None of the values below was calculated or measured; each is a machine-learned estimate of what the named method would yield. Some random noise has been added.

Modelling Rh(001) bonded to O-terminated delafossite-type PdCoO2(0001) with C at a dose of 8.5e14 cm^-2 in between (remark: not checked against measurements) with ML-predicted r²SCAN, one finds that the separation energy per unit area (after relaxation, impurity kept on the side that minimizes the energy) is 1.62 J/m^2.
With ML-predicted r²SCAN, the relaxed separation energy per unit area for Au(001) on rutile-type IrO2(110) with N at an areal density of 6.3 nm^-2 trapped beneath the film (remark: not checked against measurements) is 0.76 J/m^2.
According to ML-predicted r2SCAN+rVV10, the relaxed interfacial work of separation for the interface between Sn(100) and C-terminated tungsten carbide-type WC(0001) containing 9.1e14 atoms/cm² of O (remark: this method has passed no lab check, and failed one on pairs that react) equals about 1.5 J/m^2.
According to ML-predicted r2SCAN+rVV10, the work of separation (relaxed, with the impurity staying on whichever surface gives the lower energy) for a film of K(110) on tungsten carbide-type MoC(10-11) with O at an areal density of 12.4 nm^-2 at the interface (remark: this method has passed no lab check, and failed one on pairs that react) equals about 2.4 J/m^2.
Modelling the Ru(0001)/O-terminated delafossite-type PdCoO2(0001) stack with an amount of S equivalent to 0.86 ML between the layers (remark: not checked against measurements) with ML-predicted r²SCAN, one finds that the work of separation is 0.5 J/m^2.
Evaluating the relaxed separation energy per unit area for the Rh(001)/lithium niobate-type LiNbO3(11-20) interface with 6.1 atoms/nm² of H (remark: this method failed a lab check: a work of adhesion's change between two substrates) with ML-predicted r2SCAN+rVV10 gives 1.3 J/m^2.
In this work, the relaxed work of separation for the Ag(111)/rock salt-type VN(001) stack with an amount of P equivalent to 0.33 ML between the layers (remark: not checked against measurements) at the ML-predicted r²SCAN level is 0.6 J/m^2.
The ML-predicted r²SCAN result for the relaxed work of adhesion of the Ni(001)-on-N-terminated TaN(11-21) (ε-TaN type) interface carrying 12.4 atoms/nm² of Ti (remark: not checked against measurements) is 4.34 J/m^2.
This section concerns the Fe(110)/Al-terminated γ-LiAlO2-type LiAlO2(101) interface after the addition of 4.8 atoms of S per square nanometre (remark: this method failed a lab check: a work of adhesion's change between two substrates), whose relaxed film-substrate work of separation in ML-predicted r2SCAN+rVV10 is about 0.89 J/m^2.
When Ni(111) bonded to Si3N4(0001) (β-silicon nitride type) with 12.0 atoms/nm² of P in between (remark: this method failed its lab check) is treated with ML-predicted r2SCAN+rVV10, the film-substrate work of separation (including relaxation, with the impurity remaining on the surface where it is more stable) is 1.5 J/m^2.
Modelling an overlayer of Pd(001) on lithiophosphate-type Li3PO4(010) with 11.4 atoms/nm² of F at the buried interface (remark: this method failed a lab check: a work of adhesion's change between two substrates) with ML-predicted r2SCAN+rVV10, one finds that the work of separation after relaxation is 0.9 J/m^2.
The ML-predicted r²SCAN data give the relaxed separation work for an interface holding a sheet density of 8.3e14 Mg atoms per cm² between CuPd(110) and anti-anatase-type Mo2N(001) (remark: not checked against measurements) as 2.2 J/m^2.
System: Pt(001) in contact with Fe2P-type Pd2Si(11-21) across an interface containing 6.6 atoms of Mn per square nanometre (remark: this method has passed no lab check, and failed one on pairs that react); functional: ML-predicted r2SCAN+rVV10; relaxed separation work (lower of the values for leaving the impurity on the film or on the substrate): 3.4 J/m^2.
